Estimates, from a fitted model

ML-estimated bandgap [eV]
ScSI 2.66
K3GaAs2 1.12
Sr2Er2HfSe4S3 1.90
Sr2ZnS2Br2 3.32
Sc0.63In0.37N 2.16
Mg3AsSb 0.82
Zn0.2Xe0.8 5.85
Zn0.2Hg0.8Se 0.40
AgBi0.25Tl0.75P2S6 1.98
Ni0.14Co2.86O4 1.43
Cu3TaSe2O2 2.31
YVZn2O6 2.94
ZrTl2Ba0.34Pb0.66Se4 1.09
Hg0.6Pt0.4BrCl 2.51
RbBiOCl2 2.98
Ga0.96Cu1.04Se2.5 1.42